Machine-learning estimates, not calculations

* HfO2 in Pca21, interstitial H next to interstitial Mn: ML-HSE06 pairing energy (Hᵢ[+1] + Mnᵢ[+4] -> (Hᵢ-Mnᵢ)[+5], positive if bound) -0.51 eV
* c-indium(III) oxide, complex formed by molybdenum incorporated on the indium sublattice and sulfur incorporated on the oxygen sublattice: surrogate HSE06 pairing energy (Mo_In[+2] + S_O[0] -> (Mo_In-S_O)[+2], positive if bound) 0.07 eV